Surrogate-model predictions

Re(Ga)-Ta(Ga) in gallium mononitride (GaN) was studied in ML-estimated hybrid DFT (HSE06), where its binding energy (positive if they attract) (Re_Ga(+1) + Ta_Ga(+1) → Re_Ga–Ta_Ga(+2)) equals 0.41 eV.
F(Si)-Mnᵢ in elemental silicon (Si) was studied in ML-estimated hybrid DFT (HSE06), where its binding energy (positive if they attract) (between neutral defects) equals 2.45 eV.
Within surrogate hybrid DFT (HSE06), Na(Si)-Se(O) in sinoite (disilicon dinitride oxide) is found to have a binding energy (positive if they attract) (Na_Si(+1) + Se_O(+2) → Na_Si–Se_O(+3)) of 5.11 eV.
A defect pair of a substitutional Nb impurity at the Hf site and the vanadium interstitial in monoclinic hafnium(IV) oxide was studied in ML-estimated hybrid DFT (HSE06), where its binding energy (positive if they attract) (Nb_Hf(-1) + vanadium_i(0) → Nb_Hf–vanadium_i(-1)) equals 0.63 eV.
Fe(Mg)-Sc(Mg) in magnesium monoxide (MgO) was studied in estimated hybrid DFT (HSE06), where its binding energy (positive if they attract) (Fermi level at the conduction band's bottom) equals 0.57 eV.
Sn(In)-Y(In) in indium monophosphide (InP) was studied in estimated hybrid DFT (HSE06), where its binding energy (positive if they attract) (between neutral defects) equals 0 eV.
Within estimated hybrid DFT (HSE06), P(Se)-Cᵢ in 2H-tungsten(IV) selenide [P6₃/mmc] is found to have a binding energy (positive if they attract) (P_Se(-1) + C_i(0) → P_Se–C_i(-1)) of 0.78 eV.
Within estimated hybrid DFT (HSE06), Mg(Al)-Coᵢ in θ-aluminum(III) oxide is found to have a binding energy (positive if they attract) (between neutral defects) of 5.79 eV.
Ga on Se's site next to La on Zn's site in zinc-blende ZnSe [F-43m] was studied in ML-hybrid DFT (HSE06), where its binding energy (positive if they attract) (Fermi level at the conduction band's bottom) equals 0.68 eV.
Be on Zn's site next to Mg on Zn's site in zinc-blende ZnS [F-43m] was studied in ML-predicted hybrid DFT (HSE06), where its binding energy (positive if they attract) (Fermi level at mid-gap) equals 0.07 eV.
V(O)-Beᵢ in monoclinic zirconium(IV) oxide was studied in ML-hybrid DFT (HSE06), where its binding energy (positive if they attract) (v_O(+2) + Be_i(+2) → v_O–Be_i(+4)) equals -0.53 eV.
Within estimated hybrid DFT (HSE06), Mg on Si's site next to vanadium (V, which isn't a vacancy) on C's site in 4H-SiC [P63mc] is found to have a binding energy (positive if they attract) (between neutral defects) of 3.32 eV.
Cd on Ge's site next to Zn on Ge's site in α-quartz GeO2 [P3121] was studied in ML-predicted hybrid DFT (HSE06), where its binding energy (positive if they attract) (Cd_Ge(-2) + Zn_Ge(-2) → Cd_Ge–Zn_Ge(-4)) equals -2.27 eV.
Within surrogate hybrid DFT (HSE06), Cl on O's site next to Li on Sn's site in rutile SnO2 [P42/mnm] is found to have a binding energy (positive if they attract) (Cl_O(+1) + Li_Sn(-3) → Cl_O–Li_Sn(-2)) of 2.45 eV.
Within ML-hybrid DFT (HSE06), I(O)-V(In) in bixbyite diindium trioxide [Ia-3] is found to have a binding energy (positive if they attract) (Fermi level at the conduction band's bottom) of 2.94 eV.
Within surrogate hybrid DFT (HSE06), P(O)-Hᵢ in β-gallium sesquioxide [C2/m] is found to have a binding energy (positive if they attract) (P_O(+5) + H_i(+1) → P_O–H_i(+6)) of -1.34 eV.
Within surrogate hybrid DFT (HSE06), La(Al)-Nᵢ in aluminium nitride (AlN) is found to have a binding energy (positive if they attract) (between neutral defects) of 0.46 eV.
La(Hf)-Mg(Si) in zircon-type hafnium(IV) silicate was studied in estimated hybrid DFT (HSE06), where its binding energy (positive if they attract) (La_Hf(0) + Mg_Si(+1) → La_Hf–Mg_Si(+1)) equals 0.73 eV.
Mo(Y)-N(O) in C-type yttrium sesquioxide was studied in ML-hybrid DFT (HSE06), where its binding energy (positive if they attract) (Mo_Y(0) + N_O(-1) → Mo_Y–N_O(-1)) equals 0.67 eV.
Within ML-hybrid DFT (HSE06), N(C)-Naᵢ in carbon (C) [Fd-3m] is found to have a binding energy (positive if they attract) (N_C(0) + Na_i(+1) → N_C–Na_i(+1)) of 0.83 eV.
Cu(Hf)-W(Zr) in ordered Hf₀.₅Zr₀.₅O₂ [Pc] (ordered alloy) was studied in ML-predicted hybrid DFT (HSE06), where its binding energy (positive if they attract) (Cu_Hf(+1) + W_Zr(+2) → Cu_Hf–W_Zr(+3)) equals 0.16 eV.
Al(Ga)-Feᵢ in indium gallium zinc oxide (InGaZnO₄) [P2/m] (ordered alloy) was studied in ML-predicted hybrid DFT (HSE06), where its binding energy (positive if they attract) (Al_Ga(0) + Fe_i(+2) → Al_Ga–Fe_i(+2)) equals 0.1 eV.
Within surrogate hybrid DFT (HSE06), Sc(B)-V(N) in c-boron nitride is found to have a binding energy (positive if they attract) (Fermi level at mid-gap) of 2 eV.
C on S's site next to C on S's site in 2H-WS2 [P63/mmc] was studied in ML-predicted hybrid DFT (HSE06), where its binding energy (positive if they attract) (C_S(-1) + C_S(-1) → C_S–C_S(-2)) equals 0.2 eV.